Surrogate-model predictions

{"compound": "ThO2(110) [Fm-3m] covered by MoP(0001) [P-6m2]", "method": "ML-r²SCAN+rVV10", "remark": "this method failed a lab check: work of separation", "work of separation per unit area [J/m²]": 1.66}
{"compound": "Y5Ge3(10-10) [P6_3/mcm] covered by Sn(101) [I4_1/amd]", "method": "ML-r²SCAN+rVV10", "work of separation per unit area [J/m²]": 2.17}
{"compound": "TmIn3(110) [Pm-3m] covered by Pd(111) [Fm-3m]", "method": "ML-r²SCAN+rVV10", "work of separation per unit area [J/m²]": 3.46}
{"compound": "NiSb(10-11) [P6_3/mmc] covered by Rh(110) [Fm-3m]", "method": "ML-r²SCAN+rVV10", "work of separation per unit area [J/m²]": 3.78}
{"compound": "MnPd(110) [P4/mmm] covered by SmRh(110) [Pm-3m]", "method": "ML-r²SCAN+rVV10", "work of separation per unit area [J/m²]": 2.91}
{"compound": "I4/mcm Ta5Si3(211) on Cmcm CaAg(010)", "method": "ML-r²SCAN+rVV10", "work of separation per unit area [J/m²]": 2}
{"compound": "HfO2(001) [P4_2/nmc] covered by ThSe(100) [Fm-3m]", "method": "ML-r²SCAN+rVV10", "remark": "this method failed a lab check: work of separation", "work of separation per unit area [J/m²]": 1.04}
{"compound": "CaCN2(11-20) [R-3m] covered by Li(110) [Im-3m]", "method": "ML-r²SCAN+rVV10", "remark": "this method failed a lab check: work of separation", "work of separation per unit area [J/m²]": 0.8}